Values estimated by a neural network for materials that may not exist (not calculations).

[ML-r2SCAN] AuCoCuS3 (Cmcm): estimated E_gap = 0.0 eV
[ML-r2SCAN] monoclinic Zr₂Ir₃Ga₉ (C2/c, no. 15): estimated E_gap = 0.0 eV
[ML-r2SCAN] orthorhombic K₂AsO₃F (Pnma, no. 62): estimated E_gap = 4.5 eV
[ML-r2SCAN] monoclinic Li₃LaY₂Se₆ (C2/m, no. 12): estimated E_gap = 2.0 eV